Machine-learning estimates, not calculations

compound; system; method; remark; transition level for +3/+2 relative to the VBM [eV]
theta-Al2O3; Mg at an Al site paired with Te substituting for O; estimated HSE06; shallow levels aren't counted; 1.12